compound; theory; remark; electron barrier from the first layer into the second layer [eV]
Al₀.₃₁₂₅In₀.₆₈₇₅As/Ga₀.₉₃₇₅Al₀.₀₆₂₅Sb, pseudomorphic on GaSb(001); ML-HSE06+SOC; this method failed a lab check; 0.54
Ge₀.₈₇₅Si₀.₁₂₅/Ge₀.₉₆₈₇₅Si₀.₀₃₁₂₅, pseudomorphic on GaAs(001); ML-HSE06+SOC; this method failed a lab check; -0.02
AlSb₀.₃₁₂₅As₀.₆₈₇₅/Ga₀.₄₃₇₅Al₀.₅₆₂₅As, pseudomorphic on In₀.₁₂₅Ga₀.₈₇₅As(001); ML-HSE06+SOC; this method failed a lab check; 0.20
GaP/In0.0625Al0.9375P on GaP(110); ML-HSE06+SOC; this method failed a lab check; -0.59
Al₀.₃₁₂₅Ga₀.₆₈₇₅As₀.₆₂₅P₀.₃₇₅/Al₀.₂₅Ga₀.₇₅As₀.₅₆₂₅P₀.₄₃₇₅, pseudomorphic on GaAs(001); ML-HSE06+SOC; this method failed a lab check; -0.01
Zn₀.₅Mg₀.₅S₀.₁₂₅Se₀.₈₇₅/GaSb, pseudomorphic on Al₀.₁₂₅Ga₀.₈₇₅Sb(001); ML-HSE06+SOC; this method failed a lab check; 0.03
Si/Si₀.₇₈₁₂₅Ge₀.₀₉₃₇₅Sn₀.₁₂₅, pseudomorphic on Si₀.₇₅Ge₀.₂₅(110); ML-HSE06+SOC; this method failed a lab check; -0.06
Ga₀.₅Al₀.₅As/In₀.₃₁₂₅Al₀.₆₈₇₅As₀.₆₂₅P₀.₃₇₅, pseudomorphic on GaAs₀.₆₂₅P₀.₃₇₅(001); ML-HSE06+SOC; this method failed a lab check; -0.27
Ga₀.₀₆₂₅In₀.₉₃₇₅As/MgSe₀.₁₂₅S₀.₈₇₅, pseudomorphic on GaAs(001); ML-HSE06+SOC; this method failed a lab check; 1.20
In₀.₃₁₂₅Al₀.₂₅Ga₀.₄₃₇₅P/GaP₀.₃₁₂₅As₀.₆₈₇₅, pseudomorphic on GaAs(001); ML-HSE06+SOC; this method failed a lab check; -0.03
In₀.₄₃₇₅Ga₀.₅₆₂₅As₀.₆₈₇₅P₀.₃₁₂₅/ZnSe, pseudomorphic on In₀.₃₇₅Ga₀.₆₂₅P(001); ML-HSE06+SOC; this method failed a lab check; 0.28
In0.3125Ga0.6875Sb/In0.125Al0.875As0.1875Sb0.8125 on In0.5625Al0.4375P(001); ML-HSE06+SOC; this method failed a lab check; 0.05
ZnTe/Al₀.₉₃₇₅In₀.₀₆₂₅As, pseudomorphic on Zn₀.₆₂₅Cd₀.₃₇₅Se(001); ML-HSE06+SOC; this method failed a lab check; -0.63
Mg₀.₉₃₇₅Cd₀.₀₆₂₅S/Ge, pseudomorphic on Ge(110); ML-HSE06+SOC; this method failed a lab check; -0.43
Hg0.6875Zn0.1875Mg0.125S0.0625Te0.9375/Hg0.6875Mg0.3125Te on CdTe(001); ML-HSE06+SOC; this method failed a lab check; 0.15
Si/Ge₀.₂₁₈₇₅Si₀.₇₈₁₂₅, pseudomorphic on GaAs(001); ML-HSE06+SOC; this method failed a lab check; 0.17
Al0.1875Ga0.8125As/Si0.875Sn0.125 on Si0.75Ge0.25(110); ML-HSE06+SOC; this method failed a lab check; -0.52
InAs/Cd₀.₀₆₂₅Zn₀.₉₃₇₅Te, pseudomorphic on InP(001); ML-HSE06+SOC; this method failed a lab check; 1.51
InAs/Ga₀.₃₁₂₅In₀.₆₈₇₅As, pseudomorphic on GaSb(001); ML-HSE06+SOC; this method failed a lab check; 0.02
MgTe₀.₆₈₇₅S₀.₃₁₂₅/Ga₀.₂₅In₀.₇₅As, pseudomorphic on MgS₀.₃₁₂₅Te₀.₆₈₇₅(110); ML-HSE06+SOC; this method failed a lab check; -1.58
Ga₀.₅In₀.₅As/AlP, pseudomorphic on InP(110); ML-HSE06+SOC; this method failed a lab check; 0.29
Si/Si0.96875Ge0.03125 on Si0.65625Ge0.34375(001); ML-HSE06+SOC; this method failed a lab check; 0.02
In₀.₁₈₇₅Al₀.₁₂₅Ga₀.₆₈₇₅As/Ga₀.₁₂₅Al₀.₈₇₅As, pseudomorphic on GaAs(001); ML-HSE06+SOC; this method failed a lab check; 0.23
Cd₀.₃₇₅Hg₀.₆₂₅Te/Cd₀.₈₇₅Hg₀.₁₂₅Te, pseudomorphic on MgTe(110); ML-HSE06+SOC; this method failed a lab check; 0.61
Ga₀.₁₂₅In₀.₈₇₅As/AlSb₀.₃₇₅As₀.₆₂₅, pseudomorphic on In₀.₈₁₂₅Al₀.₁₈₇₅As(001); ML-HSE06+SOC; this method failed a lab check; 0.98
Si0.625Ge0.375/Si0.96875Ge0.03125 on Ge(110); ML-HSE06+SOC; this method failed a lab check; -0.22
Mg₀.₈₁₂₅Zn₀.₁₈₇₅Se/In₀.₄₃₇₅Ga₀.₅₆₂₅As₀.₃₁₂₅P₀.₆₈₇₅, pseudomorphic on GaSb(110); ML-HSE06+SOC; this method failed a lab check; -0.88
In₀.₀₆₂₅Ga₀.₉₃₇₅As₀.₆₂₅P₀.₃₇₅/Ga₀.₈₁₂₅In₀.₁₈₇₅As, pseudomorphic on GaAs(001); ML-HSE06+SOC; this method failed a lab check; -0.33
In₀.₈₇₅Al₀.₁₂₅P₀.₉₃₇₅Sb₀.₀₆₂₅/Ga₀.₈₁₂₅In₀.₁₈₇₅As, pseudomorphic on InP(110); ML-HSE06+SOC; this method failed a lab check; -0.42
Ga₀.₈₁₂₅Al₀.₁₈₇₅As/GaSb₀.₈₁₂₅As₀.₁₈₇₅, pseudomorphic on InP(001); ML-HSE06+SOC; this method failed a lab check; 0.35
ZnTe₀.₈₇₅S₀.₁₂₅/ZnTe₀.₈₁₂₅S₀.₁₈₇₅, pseudomorphic on InP(001); ML-HSE06+SOC; this method failed a lab check; -0.12
InP₀.₃₇₅As₀.₆₂₅/Cd₀.₀₆₂₅Zn₀.₉₃₇₅Te, pseudomorphic on Al₀.₃₇₅Ga₀.₆₂₅Sb(001); ML-HSE06+SOC; this method failed a lab check; 1.34